# Learned estimates of DFT results for known or invented materials

RuNb8Mo3O32 (space group I4/mmm) / ML-DFT (r2SCAN) (remark: without LO-TO splitting) / maximum zone-center phonon frequency (no LO-TO splitting): 1010 cm-1
BPu₂Se (space group P6₃/mmc), (101̄2) face / ML-DFT (r2SCAN) / surface energy: 1.0 J/m2
ZrSi₂ (zirconium silicide) (space group P6/mmm), vacancy-mediated Si self-diffusion, path: the easiest / ML-r2SCAN on a learned potential's paths / E_mig: 0.3 eV
Hg0.3125Zn0.6875S0.125Se0.875/In0.75Ga0.25As on InP(001) / ML-HSE06 + SOC (remark: this method failed a lab check) / conduction band step from Hg₀.₃₁₂₅Zn₀.₆₈₇₅S₀.₁₂₅Se₀.₈₇₅ to In₀.₇₅Ga₀.₂₅As: -0.2 eV
Sn in the Co matrix (T = 500 K) / ML-DFT (r2SCAN) / intergranular segregation free energy: -0.7 eV
As₂CdMnN (space group P4/nmm) / ML-DFT (r2SCAN) (remark: without LO-TO splitting) / maximum zone-center phonon frequency (no LO-TO splitting): 836 cm-1
Sr₃MgCd₂O₆ (strontium magnesium cadmium oxide) (space group R3̄), (101̄1) face / ML-DFT (r2SCAN) / ionisation energy: 3.9 eV
amorphous (Nb₂O₅)₀.₃₉₈(ZrO₂)₀.₄₉₆(Al₂O₃)₀.₁₀₅ / ML-DFT (r2SCAN) (remark: a learned potential made the glass) / zero-frequency dielectric constant: 21